Estimates for ideal, clean interfaces

Ga2O3(01-12) [R-3c] grown on RbAlF4(001) [P4/mbm] | ML-r2SCAN+rVV10 | work of separation (WoS) 0.29 J/m^2
RbCaF3(100) [Pm-3m] grown on Cu2CdSiTe4(001) [I-42m] | ML-r2SCAN+rVV10 | work of separation (WoS) 0.33 J/m^2
Cmcm CaTi2O4(010) on Pm-3m LaPd3(111) | ML-r2SCAN+rVV10 | work of separation (WoS) 2.05 J/m^2
BaMoO3(100) [Pm-3m] grown on InSb(100) [F-43m] | ML-r2SCAN+rVV10 (remark: this method failed a lab check: work of separation) | work of separation (WoS) 0.95 J/m^2
Be(0001) on Li2O(110) (antifluorite structure) | ML-r2SCAN+rVV10 (remark: this method failed a lab check: a work of adhesion's change between two substrates) | interfacial cleavage energy 1.62 J/m^2
Co2MnSi(110) [Fm-3m] grown on LaPb3(110) [Pm-3m] | ML-r2SCAN+rVV10 | work of separation (WoS) 2.08 J/m^2
PrH2(110) [Fm-3m] grown on NdRhO3(100) [Pnma] | ML-r2SCAN+rVV10 (remark: this method failed a lab check: work of separation) | work of separation (WoS) 3.19 J/m^2
P63/mmc PtSn(10-11) on Pnnm PtO2(110) | ML-r2SCAN+rVV10 (remark: this method failed a lab check: work of separation) | work of separation (WoS) 2.61 J/m^2
FeSe2(101) [Pnnm] grown on YCuO2(11-20) [P63/mmc] | ML-r2SCAN+rVV10 | work of separation (WoS) 0.77 J/m^2
P63/mmc Ru(0001) on Fm-3m SrCl2(110) | ML-r2SCAN+rVV10 (remark: this method failed a lab check: work of separation) | work of separation (WoS) 0.62 J/m^2
I-42d CuGaS2(110) on Pnnm OsSb2(110) | ML-r2SCAN+rVV10 | work of separation (WoS) 0.68 J/m^2
Zr3Te(110) [I-4] grown on PaIr3(110) [Pm-3m] | ML-r2SCAN+rVV10 | work of separation (WoS) 5.96 J/m^2